1. monoclinic Lu1 Mg1 N3 Ti1 [Cc, no. 9]: ML-r2SCAN ρ_calc 6.59 g cm⁻³
2. hexagonal Ag15 Pd1 [P-6m2, no. 187]: ML-r2SCAN ρλ along the most favorable axis 10.2 ×10⁻¹⁶ Ω m²
3. orthorhombic Ba2 Sc2 Te5 [Cmcm, no. 63], Ba vacancy defect (VBa), in the growth that favours it most: ML-r²SCAN with HSE06 band edges (remark: further charges may be stable) energy of formation for net charge -1 with the electron chemical potential at the VBM 1.34 eV
4. tetragonal Co1 Cu1 Ga2 [P4/mmm, no. 123]: ML-r2SCAN reflection dip wavelength λ_dip 520 nm